Surrogate-model predictions

compound; theory; remark; result
P-6m2 MoP(10-10) on R-3c TeO3(01-12); ML-estimated r²SCAN+rVV10; this method failed a lab check: work of separation; interface separation energy 2.12 J/m^2
RuO2(101) (rutile type)–Sr(111) interface; ML-estimated r²SCAN+rVV10; this method has passed no lab check, and failed one on pairs that react; work of interfacial separation per unit area 2.8 J/m^2